Surrogate-model predictions

| Compound | Theory | Remark | Interface separation energy [J/m^2] |
|---|---|---|---|
| Al$_3$Sc(111) in contact with MnP-structured PtSi(011) | ML-estimated r²SCAN+rVV10 | this method has passed no lab check, and failed one on pairs that react | 2.5 |